* Fe2MnB4(010) surface in Immm: ML-r2SCAN+rVV10 γ_surf 2.54 J m-2